Formula & Symmetry & System & Method & Remark & Result \\
\hline
strontium peroxide & P4$_{1}$2$_{1}$2, No. 92 & - & ML-r²SCAN & - & distance to the next valence band 0.00 eV \\
Sr3Y12Co6Ge3Au4 & I4/mmm & - & ML-r²SCAN & - & colour CIELAB (L*) 75 \\
CuZnSb & F-43m & - & ML-r²SCAN & - & elastic constant (C11) 118 GPa \\
Ba$_{3}$Al$_{4}$Ag$_{4}$ & Immm, No. 71 & - & ML-r²SCAN & - & reflectance (450 nm) 48 % \\
Cd$_{5}$TeSe$_{4}$ & P3m1, No. 156 & - & ML-r2SCAN+rVV10 & - & highest phonon frequency 204 cm-1 \\
Sn$_{2}$Ni$_{2}$V & P4/mbm, No. 127 & - & ML-r²SCAN & - & cohesive energy with spin-orbit coupling 4.1 eV/atom \\
Cs2AlP3O10 & P21/c & - & ML-r²SCAN & - & elastic constant (C13) 18 GPa \\
LaRuSb$_{2}$ & P4/nmm, No. 129 & - & ML-r²SCAN & - & interband ε2 (1.5 eV) 19 \\
Cs$_{5}$UO$_{6}$ & C2/m, No. 12 & - & ML-HSE & - & refractive index 1.8 \\
HfTi$_{7}$Mo$_{16}$C$_{32}$ & P1, No. 1 & - & ML-r2SCAN+U & - & magnetic moment 0.00 μB per atom \\
Bi$_{2}$OTe$_{2}$ (001) surface & P4/nmm, No. 129 & from the bulk band edges & ML-r2SCAN+rVV10 & - & electron affinity 4.5 eV \\
Mg$_{2}$Ru$_{2}$Pr$_{2}$N & C2/m, No. 12 & - & ML-r²SCAN & - & lowest plasma frequency 2.3 eV \\
Li$_{6}$CaWN$_{2}$O$_{7}$ & P2$_{1}$, No. 4 & - & ML-r²SCAN & - & vibrational free energy (600 K) -20 meV/atom \\
MnAg$_{2}$Au$_{2}$ & C2/m, No. 12 & - & ML-r²SCAN & - & permittivity at 633 nm (ε1) -9 \\
Sr$_{2}$PtSiGa$_{4}$ & Amm2, No. 38 & - & ML-r²SCAN & - & colour CIELAB (L*) 75 \\
CsV3O8 & P-3m1 & - & ML-r2SCAN shifted to the HSE06 gap & - & refractive index at long wavelengths 2.1 \\
Ba$_{3}$CaTe$_{4}$ & Cmmm, No. 65 & - & ML-r2SCAN+rVV10 & - & vibrational free energy (50 K) 15 meV/atom \\
SrCr$_{2}$O$_{4}$ & P2$_{1}$/m, No. 11 & - & ML-r2SCAN+U & - & largest atomic moment 2.5 μB \\
amorphous Al10Hf77Se13 & - & - & ML-r2SCAN+rVV10 & a learned potential made the glass & mean coordination 11 \\
K6EuBr4Cl4 & Fm-3m & - & ML-r2SCAN+rVV10 shifted to the HSE06 gap & - & predicted onset above band gap 0.87 eV \\
BaAu$_{6}$Ge$_{2}$ & P4/mmm, No. 123 & - & ML-r²SCAN & - & resistivity times mean free path along best axis 17 ×10⁻¹⁶ Ω m² \\
CoOs3Si4 & Im-3m & - & ML-r²SCAN & - & resistivity times mean free path 15 ×10⁻¹⁶ Ω m² \\
Bi$_{4}$(P$_{2}$Se$_{6}$)$_{3}$ & P-1, No. 2 & H interstitial defect, at the chemical potential limit most favorable to the defect & ML-r2SCAN+rVV10 with HSE06 band edges & further charges may be stable & formation energy with Fermi level at valence band top (charge +1) 0.0 eV \\
Ge14H20CuN4O12Zn & P-1 & - & ML-r2SCAN+rVV10 shifted to the HSE06 gap & - & refractive index at 589 nm 1.9 \\